compound  functional  remark  conduction band step from the first layer to the second layer [eV]
GaAs/In$_{0.125}$Ga$_{0.875}$As$_{0.5625}$Sb$_{0.4375}$ heterostructure on GaAs(001)  ML-HSE06 with spin–orbit coupling  this method failed a lab check  0.06